{"compound": "amorphous Ag26Se74", "method": "ML-r2SCAN+rVV10", "remark": "a learned potential made the glass", "formation energy [eV/atom]": 0.04}
{"compound": "monoclinic Mg₃Sc₃N₅", "space_group": "#10", "system": "(001)-oriented surface", "method": "ML-r2SCAN", "ionization energy [eV]": 3.17}
{"compound": "a-Si₃₈B₁₇C₃₅H₁₀ (mass density 2.698 g cm⁻³)", "method": "ML-r2SCAN+rVV10", "remark": "a learned potential made the glass", "Young's modulus [GPa]": 261}
{"compound": "hexagonal ThSc₆TaGe₄N₂", "space_group": "#189", "system": "(213̄0)-oriented surface", "method": "ML-r2SCAN", "work function [eV]": 3.13}
{"compound": "AlₓGa₁₋ₓAs (x = 0.1875)/Zn₀.₈₁₂₅Cd₀.₁₈₇₅S₀.₁₈₇₅Se₀.₈₁₂₅ heterojunction on Zn₀.₇₅Cd₀.₂₅Se(001)", "method": "ML-HSE06 + SOC", "remark": "this method failed a lab check", "electron barrier from the first layer into the second [eV]": -0.09}
{"compound": "a-Si₂₉C₃₅H₃₆ (mass density 1.965 g cm⁻³)", "method": "ML-r2SCAN+rVV10", "remark": "a learned potential made the glass", "Young's modulus [GPa]": 113}
{"compound": "orthorhombic Hf₄InC₂", "space_group": "#63", "method": "ML-PBEsol", "phonon-limited resistivity at 300 K [μΩ cm]": 30.8}
{"compound": "LaPb₃ deposited on In₂AsP(001)", "method": "ML-r2SCAN with HSE06 band edges", "remark": "this method failed a lab check", "electron barrier [eV]": -0.36}
{"compound": "WC(101̄0) (P6̄m2) covered by ThP(100) (Fm3̄m)", "method": "ML-r2SCAN+rVV10", "remark": "this method failed a lab check", "work of separation [J/m²]": 2.83}
{"compound": "trigonal WMoO₆", "space_group": "#143", "method": "ML-HSE06", "formation energy [eV per atom]": -1.97}
{"compound": "trigonal Pd₇Au₂", "space_group": "#162", "method": "ML-r2SCAN", "predicted band gap [eV]": 0.00}
{"compound": "tetragonal Pt₂NiIn", "space_group": "#123", "system": "(110)-oriented surface", "method": "ML-r2SCAN", "surface energy [J/m²]": 1.61}
{"compound": "orthorhombic HfSc₇Ag₂S₃", "space_group": "#47", "method": "ML-r2SCAN+rVV10", "predicted band gap [eV]": 0.00}
{"compound": "Pnma Cs2S(100) on Fm-3m Na2O(110), fit 3", "method": "ML-r2SCAN+rVV10", "remark": "this method failed a lab check", "work of separation [J/m²]": 0.35}
{"compound": "orthorhombic NaBC₄O₈ (sodium bis(oxalate)borate)", "space_group": "#63", "system": "P substituting for C", "method": "ML-DD-RSH-CAM", "remark": "further charges may be stable", "transition level above valence band (+1/0) [eV]": 4.97}
{"compound": "orthorhombic TiNi₂", "space_group": "#71", "system": "(013)-oriented surface", "method": "ML-RPBE", "adsorption energy of O by RPBE [eV]": -1.58}